These notes report only estimates from a machine-learned model of what the named methods would give, not calculations or measurements. Some random noise has been added.

Checked the ML-estimated HSE06 neutral-pair binding energy (positive when the pair is more stable than its separate neutral parts) for substitutional Zn on the Si site adjacent to the Co_i defect in SiGe (F-43m) and got 1.2 eV.
Checked the ML-estimated HSE06 pair binding energy (neutral charge states, negative if unbound) for a complex of interstitial Cr and a single Sr atom replacing W at nearest-neighbour separation in bulk 2H-WSe2 and got about 1.0 eV.
When Ca(111)/TiN(110) (rock salt structure) with C at a dose of 1.3e15 cm^-2 between film and substrate (remark: this method has passed no lab check, and failed one on pairs that react) is treated with ML-estimated r2SCAN+rVV10, the relaxed film-substrate work of separation is 1.84 J/m².
As for one Cl atom in an interstitial position at the boundary between SiGe(110) and a film of Mo (remark: an idealized interface), the segregation energy with ML-estimated r2SCAN comes out at -3.1 eV.
For a monovacancy with two Al substituted in its first shell in silicon after capturing a single Pd interstitial (remark: all defects neutral), the ML-estimated HSE06 incremental interstitial binding energy is 3.22 eV.
In ML-estimated r2SCAN, the segregation energy (dopant energy at the best interface site minus that inside the semiconductor) associated with Ti at an interstitial site at the interface that Si(110) forms with HfOs (remark: an idealized interface) is about -2.1 eV.
Entry for the first-neighbour pair formed by the Ag adatom and Te on the Se sublattice in monolayer WSe2 (remark: all defects neutral): ML-estimated HSE06 binding energy = 0.4 eV.
In this work, the segregation energy (energy change on moving the dopant from inside the semiconductor to its most stable interface site) for Ru at an interstitial site at an interface site in the AuAl2/Si(001) stack (remark: an idealized interface) at the ML-estimated r2SCAN level is about -2.80 eV.
Going by ML-estimated HSE06, the incremental binding energy (separate cluster and interstitial minus the combined complex, all neutral) for one Pd atom in an interstitial position held at a cluster of one B substituted next to a vacancy in silicon should be 4.23 eV.
